Estimates for ideal, clean interfaces

When a TaON (11-1)/OsAl2 (001) junction is calculated with estimated r2SCAN+rVV10, the work of interfacial separation is 2.2 J/m^2.
When P-6m2 NbN(10-10) on Pbcn Rh2S3(001) is calculated with estimated r2SCAN+rVV10 (remark: this method failed a lab check: work of separation), the work of interfacial separation is 0.8 J/m^2.
We ran estimated r2SCAN+rVV10 on an IrO2 (110)/PrHg (110) junction and found that its work of interfacial separation is 3.9 J/m^2.
When the Os (0001)/Ti-terminated Ti5Si3 (10−11) interface is calculated with estimated r2SCAN+rVV10 (remark: this method has passed no lab check, and failed one on pairs that react), the work of separation (WoS) is 4.7 J/m^2.
When Pm-3m Ti3InN(111) on Fm-3m Pt(111) is calculated with estimated r2SCAN+rVV10, the work of interfacial separation is 5.4 J/m^2.
When a NbTe2 (20-1)/Ta5Si3 (110) junction is calculated with estimated r2SCAN+rVV10, the work of interfacial separation is 1.9 J/m^2.
When a GdScO3 (110)/YScO3 (110) junction is calculated with estimated r2SCAN+rVV10, the work of interfacial separation is 4 J/m^2.
When a NbRh3 (111)/Ac2O3 (0001) junction is calculated with estimated r2SCAN+rVV10 (remark: this method failed a lab check: work of separation), the work of interfacial separation is 2 J/m^2.
We ran estimated r2SCAN+rVV10 on a Pt (110)/Sc5Si3 (0001) junction and found that its work of interfacial separation is 6 J/m^2.
When a Mo2C (101)/MgAl2C2 (0001) junction is calculated with estimated r2SCAN+rVV10 (remark: this method failed a lab check: work of separation), the work of interfacial separation is 2.7 J/m^2.
We ran estimated r2SCAN+rVV10 on a Rh2P (110)/HgCdTe2 (100) [zincblende (110)] junction (remark: this method failed a lab check: work of separation) and found that its work of interfacial separation is 1.5 J/m^2.
When P4/mmm TiAl(001) on Fd-3m La2Sn2O7(100) is calculated with estimated r2SCAN+rVV10 (remark: this method failed a lab check: work of separation), the work of interfacial separation is 2.5 J/m^2.
We ran estimated r2SCAN+rVV10 on Cmcm CaAg(001) on Pm-3m SrHg(111) and found that its work of interfacial separation is 1.3 J/m^2.
We ran estimated r2SCAN+rVV10 on a Fe2B (101)/Nb2B3 (010) junction and found that its work of interfacial separation is 4.6 J/m^2.
We ran estimated r2SCAN+rVV10 on P-31c Ti3O(0001) on P63/mmc Li3P(10-10) (remark: this method failed a lab check: work of separation) and found that its work of interfacial separation is 1.7 J/m^2.
When a Lu (0001)/cubic GaN (111)A junction is calculated with estimated r2SCAN+rVV10 (remark: this method failed a lab check: work of separation), the work of interfacial separation is 4.5 J/m^2.
When P63/mmc Be(10-11) on P63/mcm Zr5Al3C(10-10) is calculated with estimated r2SCAN+rVV10, the work of interfacial separation is 3.1 J/m^2.
We ran estimated r2SCAN+rVV10 on a Hf3Ge (100)/CdP2 (100) junction (remark: this method failed a lab check: work of separation) and found that its work of interfacial separation is 2.3 J/m^2.
We ran estimated r2SCAN+rVV10 on a Ca (111)/Cu3Al (100) junction and found that its work of interfacial separation is 2.1 J/m^2.
We ran estimated r2SCAN+rVV10 on NiAl(110) on Ta-ended TaN(0001) (tungsten carbide structure) (remark: this method has passed no lab check, and failed one on pairs that react) and found that its work of separation (WoS) is 4.7 J/m^2.
When a Rb2Se (110)/TmNiSb (110) junction is calculated with estimated r2SCAN+rVV10, the work of interfacial separation is 0.9 J/m^2.
When Pm-3m ErMg(111) on I4/mmm MoSi2(001) is calculated with estimated r2SCAN+rVV10, the work of interfacial separation is 3.3 J/m^2.
When a MoSi2 (001)/Ta2C (01-11) junction is calculated with estimated r2SCAN+rVV10, the work of interfacial separation is 3.6 J/m^2.
When a Dy (10-11)/Bi2Ru2O7 (111) junction is calculated with estimated r2SCAN+rVV10, the work of interfacial separation is 5.2 J/m^2.